Machine-learning estimates, not calculations

surrogate HSE06 run on Hf0.5Zr0.5O2 in hafnia's polar orthorhombic form, with Hf and Zr in alternate (001) planes, La on Hf's site next to Sc on Hf's site finished: binding energy for E_F pinned at the host's own trapped hole's level = 0.96 eV
estimated HSE06 run on α-Al2O3, N-on-O substitution and an extra F atom between lattice sites side by side finished: defect-pair binding energy for N_O(0) + F_i(-1) → N_O–F_i(-1) = 0.37 eV
ML-HSE06 run on wurtzite AlN, Ca in place of one Al atom next to a Co_i interstitial finished: binding energy (attraction positive) for Ca_Al(-1) + Co_i(0) → Ca_Al–Co_i(-1) = 0.45 eV
estimated HSE06 run on rutile GeO2, nearest-neighbour pair of one F atom in place of a host O atom and the Cd-on-Ge substitution finished: fixed-charge binding energy for Cd_Ge(0) + F_O(+1) → Cd_Ge–F_O(+1) = 0.7 eV
ML-estimated HSE06 hybrid DFT run on 3C-SiC (space group F4̄3m, #216), carbon-site indium paired with a vanadium interstitial finished: E_bind (In_C⁰ + vanadiumᵢ²⁺ -> (In_C–vanadiumᵢ)²⁺, positive if bound) = 1.68 eV
ML-HSE06 run on α-quartz SiO2, Lu on the Si sublattice and an interstitial Cu atom side by side finished: stabilization energy of the pair in Lu_Si(0) + Cu_i(+1) → Lu_Si–Cu_i(+1) = 2.3 eV
estimated HSE06 run on wurtzite BeO, In on Be's site next to interstitial Fe finished: pair binding energy at total charge +4 = -2.1 eV
ML-estimated HSE06 run on m-ZrO2, complex of B substituting for Zr and an I atom occupying an O site finished: fixed-charge binding energy (q = +2) = 2.78 eV
ML-estimated HSE06 run on monoclinic HfO2 (space group P21/c), Se-on-O substitution with La at a site normally held by Hf as its nearest neighbour finished: complex binding energy for total charge -1 = 0.4 eV
ML-predicted HSE06 run on sinoite (Si2N2O), Ti on Si's site next to a vacancy of Si finished: complex binding energy with E_F at the valence band's top = 0.9 eV
ML-HSE06 run on c-Si, Ag occupying one Si site in the first coordination shell of Ge substituting for Si finished: energy lowering upon pairing, Ag_Si(0) + Ge_Si(0) → Ag_Si–Ge_Si(0) = 0.11 eV
surrogate HSE06 run on α-GaN, Mn replacing a Ga atom beside Mn at a Ga site finished: defect-pair binding energy for Mn_Ga(0) + Mn_Ga(+1) → Mn_Ga–Mn_Ga(+1) = 0.55 eV
ML-predicted HSE06 run on zinc-blende InP, B atom occupying an In site paired with Ti replacing an In atom finished: defect-pair binding energy for B_In(0) + Ti_In(0) → B_In–Ti_In(0) = -0.02 eV
ML-predicted HSE06 run on anatase TiO2, one Te atom in place of a host O atom and one C atom in an interstitial position side by side finished: binding energy of the complex formed via Te_O(0) + C_i(-1) → Te_O–C_i(-1) = 0.4 eV
estimated HSE06 run on rock-salt MgO, As atom occupying an O site next to a Lu_Mg substitution finished: complex binding energy for total charge +5 = -1.43 eV
surrogate HSE06 run on h-BN (space group P63/mmc), La on B's site next to Zr on B's site finished: binding energy associated with La_B(0) + Zr_B(-1) → La_B–Zr_B(-1) = 1.21 eV
estimated HSE06 run on zinc-blende GaAs, substitutional molybdenum on the gallium sublattice beside substitutional magnesium on the gallium sublattice finished: binding energy of the +1 complex = 0.54 eV
ML-predicted HSE06 run on germanium, Ag_Ge-Mg_Ge pair finished: stabilization energy of the pair in Ag_Ge(0) + Mg_Ge(-2) → Ag_Ge–Mg_Ge(-2) = 0.7 eV
ML-estimated HSE06 run on CuAu-I ordered InGaAs2 (space group P-4m2), complex of the Sr-on-Ga substitution and one N atom in place of a host As atom at nearest-neighbour separation, an ordered alloy finished: binding energy (positive if they attract) (between neutral defects) = 0.93 eV
ML-predicted HSE06 run on β-Ga2O3, interstitial Ga atom with a single C interstitial as its nearest neighbour finished: energy gain upon C_i(0) + Ga_i(+3) → C_i–Ga_i(+3) = 0.84 eV
ML-estimated HSE06 run on zinc-blende ZnTe, interstitial zinc beside an aluminum atom occupying a zinc site finished: binding energy (positive if they attract) (Al_Zn(+1) + Zn_i(+2) → Al_Zn–Zn_i(+3)) = -0.64 eV
ML-HSE06 run on Cu2O (space group Pn-3m), chlorine at an oxygen site next to tellurium substituting for oxygen finished: complex binding energy, Cl_O(-1) + Te_O(0) → Cl_O–Te_O(-1) = 0.05 eV
estimated HSE06 run on zinc-blende CdTe (space group F-43m), F on Te's site next to P on Te's site finished: energy released by the reaction F_Te(+1) + P_Te(-1) → F_Te–P_Te(0) = 0.44 eV
ML-HSE06 run on zinc-blende GaP, one Ga atom in an interstitial position paired with a single Na interstitial at nearest-neighbour distance finished: binding energy for Ga_i(+3) + Na_i(+1) → Ga_i–Na_i(+4) = -1.03 eV
estimated HSE06 run on β-Si3N4 (space group P63/m), Mg on Si's site next to Sr on Si's site finished: binding energy of the -1 complex = 1.23 eV
ML-predicted HSE06 run on hexagonal La2O3 (space group P-3m1), single Hf atom replacing La immediately neighbouring substitutional P on the La site finished: fixed-charge binding energy (q = -1) = 0.67 eV
surrogate HSE06 run on ZrSiO4 (space group I41/amd), complex of magnesium in place of one zirconium atom and an extra, interstitial nitrogen atom finished: binding energy with the Fermi level at mid-gap = 0.88 eV
ML-predicted HSE06 run on SiGe, ordered as zinc blende (the real alloy is random), Mg occupying one Si site immediately neighbouring the H_i defect finished: energy gain upon Mg_Si(-1) + H_i(+1) → Mg_Si–H_i(0) = 1.03 eV
surrogate HSE06 run on crystalline InGaZnO4, with Ga and Zn ordered in rows, Cd at a site normally held by Ga next to substitutional Zn on the Ga site finished: neutral-state association energy = 0.24 eV